ML-r2SCAN predicts that Ta2Rh3Ge (space group #166) has a shear wave velocity of 2.9 km s⁻¹.
ML-r2SCAN+rVV10 gives MgAl2O4 (100) on Cu3VS4 (110) an interfacial dipole of 1.0 eV.
ML-r2SCANh gives Pb16InB15Se32 (space group I-4) a net magnetization of 0.00 Bohr magnetons per atom.
ML-r2SCAN gives Gd3ONSe2 (space group #12) a r2SCAN band gap without spin-orbit coupling of 2.2 eV.